Estimates, from a fitted model

Columns: ML-estimated Poisson's ratio; ML-estimated maximum zone-centre phonon frequency [cm⁻¹]; ML-estimated volume modulus [gigapascals]; ML-estimated thermal conductivity [W/(m K)]; ML-estimated enthalpy of formation from the elements [eV/atom]
Ti6V4Mo3C7, 0.25 672 219 26.7 -0.68
CsTlCl4 (I41/a), 0.31 314 10.0 0.62 -1.36
NdIn9Cu21, 0.30 246 108 46.4 -0.11
Al2Gd2NiO7, 0.28 772 188 3.41 -3.28
RhFe2, 0.32 262 171 58 -0.11
Ag0.99Cu0.01Br, 0.40 91.8 38.7 0.84 -0.51
Dy2SrGa2O7, 0.28 735 160 2.86 -3.14
Al0.8Co4.2976Ni2.0224W0.88, 0.29 325 219 20.6 -0.16
Ru2SiC, 0.30 628 242 33.7 -0.26
Ba0.92Ni4Pd3.91Sn8.09, 0.32 234 104 18.5 -0.47
C17.46S0.54H14CuN8 (P-1), 0.31 3317 13.0 4.12 0.13
Cr2PbC, 0.31 641 129 13.3 0.01
Rb3VTe12O40, 0.25 938 77 2.58 -1.25
Si2P2O, 0.21 793 45.9 11.2 -1.02
C2H4B4Sn, 0.22 3012 34.2 6.7 -0.06
CaFeCN, 0.29 1456 103 7.5 -0.50